interface between crystalline W3MoN4 and a-HfO2 / ML-r²SCAN (remark: a learned potential made the glass; this method failed a lab check) / EWF: 4.78 eV
GaCrF3 [P-1] / ML-r2SCAN+U+rVV10 / effective mass of a hole (m*h): 1.29 m_0